Machine-learning estimates, not calculations

Compound	Theory	Remark	Interfacial work of separation [J m⁻²]
rhombohedral BiI$_{3}$ (01$\bar{1}$2) with a tetragonal FeNi (001) overlayer	ML-estimated r²SCAN+rVV10	this method failed a lab check: work of separation	1.46
tetragonal TaAs (103) with a fcc Pd (100) overlayer	ML-estimated r²SCAN+rVV10	-	3.27
Fm-3m AcH2(111) on P63/mcm Y5Si3(0001)	ML-estimated r²SCAN+rVV10	-	1.42
Tl (0001) deposited on PbO (001)	ML-estimated r²SCAN+rVV10	this method failed a lab check: a work of adhesion's change between two substrates	0.39
orthorhombic Cu$_{3}$Ge (100) with a cubic TbHg (111) overlayer	ML-estimated r²SCAN+rVV10	-	2.21
tetragonal V$_{5}$Si$_{3}$ (100) with a Cu3Au-type PaIr$_{3}$ (100) overlayer	ML-estimated r²SCAN+rVV10	-	5.57
tetragonal Nb$_{5}$Se$_{4}$ (110) with a cubic Ta$_{3}$Al$_{2}$C (100) overlayer	ML-estimated r²SCAN+rVV10	-	2.24
cubic RuS$_{2}$ (100) with a monoclinic Sr$_{2}$Ru$_{3}$O$_{10}$ (10$\bar{1}$) overlayer	ML-estimated r²SCAN+rVV10	this method failed a lab check: work of separation	1.59
trigonal CaMg$_{2}$As$_{2}$ (0001) with an antifluorite Rh$_{2}$P (111) overlayer	ML-estimated r²SCAN+rVV10	this method failed a lab check: work of separation	1.4
hexagonal Ti$_{5}$Si$_{3}$ (10$\bar{1}$0) with a cubic Pd$_{16}$S$_{7}$ (110) overlayer	ML-estimated r²SCAN+rVV10	-	4.51
hexagonal InGaO$_{3}$ (11$\bar{2}$0) with a tetragonal AuI (001) overlayer	ML-estimated r²SCAN+rVV10	-	0.36
rhombohedral Ga$_{2}$O$_{3}$ (0001) with a hexagonal Y$_{5}$Ge$_{3}$ (0001) overlayer	ML-estimated r²SCAN+rVV10	this method failed a lab check: work of separation	3
hexagonal Zn (0001) with a hexagonal Nb$_{4}$AlC$_{3}$ (0001) overlayer	ML-estimated r²SCAN+rVV10	-	3.22
α-MoGe$_{2}$ (001) with a 1T-PtTe$_{2}$ (0001) overlayer	ML-estimated r²SCAN+rVV10	-	1.46
Pm-3n Mo3Ga(111) on Im-3m Nb(100)	ML-estimated r²SCAN+rVV10	-	4.77
P4/mmm Ba2Nb5O9(001) on Fm-3m PaN(111)	ML-estimated r²SCAN+rVV10	-	2.83